Machine-learning estimates, not calculations

HfO2 in Pca21, F on O's site next to interstitial Mn | estimated HSE (remark: shallow levels aren't counted) | transition level above valence band (-3/-4) 5.76 eV
4H-carborundum, rhenium–tin complex (Re_C–Sn_Si) | estimated HSE (remark: shallow levels aren't counted) | transition level above valence band (+2/+1) 1.51 eV
alpha-quartz silicon(IV) oxide, carbon–potassium complex (C_i–K_i) | ML-HSE (remark: shallow levels aren't counted) | transition level above valence band (+3/+2) 1.22 eV